| formula | symmetry | system | method | ionization potential (IP) [eV] |
|---|---|---|---|---|
| Na1 Pa1 Te4 Tl2(010) surface | #10 | from the bulk band edges | ML-HSE06 | 4.7 |
| Gd2SiO5 | Pnma | (210) surface, from the bulk band edges | ML-r²SCAN | 6.7 |
| Nb2 O8 Rb1 Ta1(010) surface | #63 | from the bulk band edges | ML-r²SCAN | 5.5 |
| F1 O1 Y1(0001) surface | #166 | from the bulk band edges | ML-r²SCAN | 6.8 |